## PbAl4O7 [Pmn2_1]
ML-r²SCAN results
bulk modulus: 51.7 GPa

## Si7Mo14W6N27 [C2/m], (010) surface
ML-r²SCAN results
surface energy per unit area: 2.62 J/m2